Neural-network predictions for known or invented materials (not simulated directly)

| formula | space group | method | remark | result |
|---|---|---|---|---|
| In0.6875Al0.3125As0.4375P0.5625/Si0.5625Ge0.375Sn0.0625 heterojunction on GaAs(110) | - | ML-HSE06 with spin–orbit coupling | this method failed a lab check | valence-band offset (first layer minus the second layer) -0.42 eV |
| hexagonal HfSnS2 (hafnium tin sulfide) | No. 194 | ML-r2SCAN+rVV10 | - | estimated band-gap energy 0.00 eV |
| rhombohedral Ag3La4Mg3Sb4Y | No. 160 | ML-DFT (r2SCAN) | - | ΔEf -0.80 eV per atom |
| tetragonal ordered BaTe0.75Se0.25 | No. 121 | ML-DFT (r2SCAN) | - | elastic shear modulus 14.4 GPa |